ML-r2SCAN+rVV10 predicts that Ir (001) on a Si-terminated W5Si3 (110) (W5Si3 structure) substrate (remark: this method failed a lab check) has a work of separation of 5.02 J/m².

ML-r2SCAN+rVV10 with HSE06 band edges gives the anti-bixbyite Mg3P2 (110)/hexagonal BN (0001) interface a valence offset (film less substrate) of 1.80 eV.

ML-r2SCAN+rVV10 gives the (201) facet of PrPdAs2 (Cmmm) a work function of 4.04 eV.

ML-r2SCAN meta-GGA gives W7Mo24Ge (C2/m) a shear modulus of 131 GPa.